Estimated by a model fitted to DFT

At the estimated r2SCAN+rVV10 level, P42/mnm SnO2(110) on Pnnm RuSb2(101) shows a work of separation W_sep of 1.64 J/m2.
At the estimated r2SCAN+rVV10 level, magnesium diboride (0001) [P6/mmm] covered by titanium diantimonide (112) [I4/mcm] shows a work of separation W_sep of 3.16 J/m2.
According to estimated r2SCAN+rVV10, strontium nitride iodide (0001) [R-3m] covered by silicon(111) [Fd-3m] has a work of separation W_sep of 0.54 J/m2.
According to estimated r2SCAN+rVV10, palladium monosilicide (111) [Pnma] covered by titanium diantimonide (101) [I4/mcm] has a work of separation W_sep of 1.95 J/m2.